Ge₀.₃₁₂₅Si₀.₆₈₇₅/Ge₀.₇₈₁₂₅Si₀.₂₁₈₇₅ interface on InP(001) / ML-HSE06 + SOC (remark: this method failed a lab check) / electron barrier from the first layer into the second: 0.3 eV
Cd₀.₈₁₂₅Zn₀.₁₈₇₅Se/GaAs interface on GaAs(001) / ML-HSE06 + SOC (remark: this method failed a lab check) / electron barrier from the first layer into the second: 0.5 eV
Al₀.₂₅Ga₀.₇₅As₀.₁₂₅P₀.₈₇₅/In₀.₁₂₅Al₀.₆₂₅Ga₀.₂₅P interface on AlP(110) / ML-HSE06 + SOC (remark: this method failed a lab check) / electron barrier from the first layer into the second: -0.3 eV
Ge₀.₉₃₇₅Si₀.₀₆₂₅/ZnTe₀.₁₂₅Se₀.₈₇₅ interface on Si₀.₅Ge₀.₅(001) / ML-HSE06 + SOC (remark: this method failed a lab check) / electron barrier from the first layer into the second: 0.0 eV
Ge/In₀.₁₈₇₅Al₀.₅Ga₀.₃₁₂₅P interface on GaAs(001) / ML-HSE06 + SOC (remark: this method failed a lab check) / electron barrier from the first layer into the second: -0.1 eV
GaP₀.₃₇₅As₀.₆₂₅/AlAs interface on Si₀.₄₃₇₅Ge₀.₅₆₂₅(001) / ML-HSE06 + SOC (remark: this method failed a lab check) / electron barrier from the first layer into the second: -0.2 eV
In0.1875Al0.125Ga0.6875As0.875P0.125/ZnSe0.8125Te0.1875 on In0.25Al0.75As(001) / ML-HSE06 + SOC (remark: this method failed a lab check) / electron barrier from the first layer into the second: 0.3 eV
ZnS0.0625Se0.875Te0.0625/In0.9375Ga0.0625P on Al0.3125Ga0.6875As(001) / ML-HSE06 + SOC (remark: this method failed a lab check) / electron barrier from the first layer into the second: -0.3 eV
In₀.₃₁₂₅Al₀.₁₈₇₅Ga₀.₅As₀.₃₁₂₅P₀.₆₈₇₅/In₀.₄₃₇₅Al₀.₅Ga₀.₀₆₂₅As₀.₆₈₇₅P₀.₃₁₂₅ interface on GaAs(001) / ML-HSE06 + SOC (remark: this method failed a lab check) / electron barrier from the first layer into the second: -0.1 eV
AlSb₀.₂₅As₀.₇₅/GaSb₀.₅As₀.₅ interface on InP(001) / ML-HSE06 + SOC (remark: this method failed a lab check) / electron barrier from the first layer into the second: -0.2 eV
InAs/AlSb₀.₉₃₇₅As₀.₀₆₂₅ interface on GaSb(001) / ML-HSE06 + SOC (remark: this method failed a lab check) / electron barrier from the first layer into the second: 1.4 eV
Ga₀.₆₂₅Al₀.₃₇₅N/Ga₀.₁₂₅In₀.₈₇₅N interface on ZnO(0001) / ML-HSE06 + SOC (remark: this method failed a lab check) / electron barrier from the first layer into the second: -1.6 eV
Al₀.₇₅In₀.₂₅P/GaP interface on GaAs(001) / ML-HSE06 + SOC (remark: this method failed a lab check) / electron barrier from the first layer into the second: 0.1 eV
AlAs/Al₀.₈₁₂₅In₀.₁₈₇₅Sb interface on GaAs(110) / ML-HSE06 + SOC (remark: this method failed a lab check) / electron barrier from the first layer into the second: -0.3 eV
InP/In₀.₂₅Al₀.₆₂₅Ga₀.₁₂₅As interface on InAs(001) / ML-HSE06 + SOC (remark: this method failed a lab check) / electron barrier from the first layer into the second: 0.3 eV
Ge₀.₈₄₃₇₅Si₀.₁₅₆₂₅/Mg₀.₆₂₅Cd₀.₃₇₅S interface on ZnSe(001) / ML-HSE06 + SOC (remark: this method failed a lab check) / electron barrier from the first layer into the second: -0.1 eV
ZnTe₀.₃₁₂₅Se₀.₆₈₇₅/GaP₀.₀₆₂₅As₀.₉₃₇₅ interface on GaAs(001) / ML-HSE06 + SOC (remark: this method failed a lab check) / electron barrier from the first layer into the second: -0.2 eV
Ga₀.₈₇₅Al₀.₁₂₅As/AlAs interface on In₀.₅₆₂₅Al₀.₄₃₇₅P(001) / ML-HSE06 + SOC (remark: this method failed a lab check) / electron barrier from the first layer into the second: 0.1 eV
ZnTe₀.₂₅Se₀.₇₅/Cd₀.₄₃₇₅Mg₀.₅₆₂₅S₀.₃₇₅Se₀.₆₂₅ interface on Ge(110) / ML-HSE06 + SOC (remark: this method failed a lab check) / electron barrier from the first layer into the second: -0.2 eV
In₀.₀₆₂₅Ga₀.₉₃₇₅As₀.₇₅P₀.₂₅/ZnSe₀.₇₅S₀.₂₅ interface on GaAs(110) / ML-HSE06 + SOC (remark: this method failed a lab check) / electron barrier from the first layer into the second: 0.0 eV
Al₀.₇₅Ga₀.₂₅As₀.₈₇₅Sb₀.₁₂₅/Al₀.₂₅In₀.₇₅P interface on GaAs(110) / ML-HSE06 + SOC (remark: this method failed a lab check) / electron barrier from the first layer into the second: 0.0 eV
Mg₀.₉₃₇₅Hg₀.₀₆₂₅Te/Cd₀.₅Hg₀.₅Te interface on CdTe(001) / ML-HSE06 + SOC (remark: this method failed a lab check) / electron barrier from the first layer into the second: -1.4 eV
In₀.₂₅Ga₀.₇₅As₀.₆₂₅Sb₀.₃₇₅/GaSb₀.₈₁₂₅As₀.₁₈₇₅ interface on InP(001) / ML-HSE06 + SOC (remark: this method failed a lab check) / electron barrier from the first layer into the second: 0.4 eV
Ga₀.₉₃₇₅In₀.₀₆₂₅N/In₀.₁₈₇₅Al₀.₅₆₂₅Ga₀.₂₅N interface on GaN(0001) / ML-HSE06 + SOC (remark: this method failed a lab check) / electron barrier from the first layer into the second: 0.3 eV